Values estimated by a neural network for known or invented materials (not simulated directly)

Sr6Ba9K2Cs3Sb5Te10 in Cm, no. 8, neutral vacant Te site, in the tellurium-rich limit by ML-r2SCAN+rVV10 -> defect formation energy 4.6 eV